# Approximate values from a learned model for known or invented materials (not first-principles results)

ML-r2SCAN meta-GGA predicts that a neutral vacant Ir site in ScHfOsIr (#216) (in the iridium-rich limit) has a formation energy E<sub>f</sub> of 2.79 eV.
ML-DFT (PBEsol) predicts that a neutral vacant O site in HfNb<sub>3</sub>O<sub>2</sub> (#1) (in the oxygen-rich limit) has a formation energy E<sub>f</sub> of 5.20 eV.